Estimated by a model fitted to DFT

wurtzite GaN (P63mc), Cd on Ga's site next to interstitial C by estimated DFT-HSE06 (remark: shallow levels aren't counted) => transition level above valence band (0/-1) 2.47 eV
zinc-blende Si0.5Ge0.5, Sb-on-Si substitution adjacent to a vanadium-on-Ge substitution, an ordered alloy by ML-predicted DFT-HSE06 => binding energy (positive if they attract) (between neutral defects) 1.91 eV
2H-MoS2, Ga-on-Mo substitution adjacent to a Te-on-S substitution (GaMo–TeS) by ML-estimated DFT-HSE06 => binding energy (positive if they attract) (Fermi level at the valence band's top) 0.56 eV
monoclinic HfO2 (P21/c), Ag on Hf's site next to Lu on Hf's site by estimated DFT-HSE06 => binding energy (positive if they attract) (Ag_Hf(-3) + Lu_Hf(-1) → Ag_Hf–Lu_Hf(-4)) -0.49 eV
ordered Hf0.5Zr0.5O2 (Pc, No. 7), In-on-Hf substitution adjacent to a Ti-on-Zr substitution (InHf–TiZr), an ordered alloy by ML-estimated DFT-HSE06 (remark: shallow levels aren't counted) => transition level above valence band (-1/-2) 3.98 eV
monoclinic ZrO2 (P21/c), Cl on O's site next to interstitial Na by ML-DFT-HSE06 => binding energy (positive if they attract) (Cl_O(0) + Na_i(+1) → Cl_O–Na_i(+1)) 0.18 eV
h-BN, Ga-on-B substitution adjacent to an interstitial H atom (Ga_B–H_i) by surrogate DFT-HSE06 (remark: shallow levels aren't counted) => transition level above valence band (+1/-1) 2.96 eV
zircon-type HfSiO4, As-on-Hf substitution adjacent to an interstitial Fe atom (As_Hf–Fe_i) by ML-predicted DFT-HSE06 (remark: shallow levels aren't counted) => transition level above valence band (+3/+2) 2.05 eV
fluorite CaF2, S-on-F substitution adjacent to a Sb-on-Ca substitution (SF–SbCa) by surrogate DFT-HSE06 => binding energy (positive if they attract) (S_F(-1) + Sb_Ca(-3) → S_F–Sb_Ca(-4)) -0.16 eV
tetragonal GeO2, Ni-on-Ge substitution adjacent to a Te-on-O substitution (NiGe–TeO) by ML-estimated DFT-HSE06 => binding energy (positive if they attract) (Ni_Ge(0) + Te_O(+2) → Ni_Ge–Te_O(+2)) 2.74 eV
quartz (SiO2) (P3_221, No. 154), Na-on-Si substitution adjacent to interstitial O (Na_Si–O_i) by estimated DFT-HSE06 => binding energy (positive if they attract) (between neutral defects) 3.17 eV
w-AlN, vacancy on the Al sublattice adjacent to an interstitial Mn atom (V_Al–Mn_i) by ML-estimated DFT-HSE06 => binding energy (positive if they attract) (v_Al(-1) + Mn_i(+2) → v_Al–Mn_i(+1)) 5 eV
diamond cubic Si (Fd-3m, No. 227), substitutional Ge adjacent to an interstitial Cl atom (Ge_Si–Cl_i) by ML-estimated DFT-HSE06 => binding energy (positive if they attract) (between neutral defects) -0.05 eV
θ-Al2O3 (C2/m, No. 12), Zn-on-Al substitution adjacent to a vacancy on the O sublattice (ZnAl–VO) by ML-predicted DFT-HSE06 (remark: shallow levels aren't counted) => transition level above valence band (+1/-1) 3.64 eV
BAs (F-43m, No. 216), V_B-mediated Zr_B diffusion, zinc-blende, +1 charge state by estimated DFT-r2SCAN => migration barrier 4.01 eV
rutile SnO2 (P42/mnm), Li on Sn's site next to interstitial Cl by ML-predicted DFT-HSE06 (remark: shallow levels aren't counted) => transition level above valence band (+1/0) 0.56 eV